Surrogate-model predictions for possibly hypothetical materials (not first-principles results):

- Ni2LiZrO6 in Ibca: ML-HSE06 hybrid DFT (remark: without LO-TO splitting) highest optical phonon frequency at Γ 754 cm⁻¹
- La6P2Se9S3 in P-421m: ML-r2SCAN+rVV10 hole eff. mass 1.45 m_0
- Si$_{0.45}$Zr$_{0.34}$B$_{0.21}$O$_{1.9}$ glass: ML-r2SCAN+rVV10 (remark: a learned potential made the glass) energy of formation from the elements -3.09 eV per atom
- CsPbF5 in Imma: ML-r2SCAN meta-GGA average electron effective mass 1.00 m_0
- Ni$_{4}$Ir in I4/m: ML-r2SCAN meta-GGA plasma frequency ω$_{p}$ 5.12 eV
- NaLaHfSbF13 in C2: ML-r2SCAN0 ε$_{∞}$ 1.97
- BaSrMg$_{2}$O$_{2}$Se$_{2}$ in P3m1: ML-r2SCAN meta-GGA ε$_{∞}$ 4.16
- CuZnPdO$_{4}$ in Imma: ML-r2SCAN meta-GGA high-frequency dielectric constant ε$_{∞}$ (r2SCAN) 7.53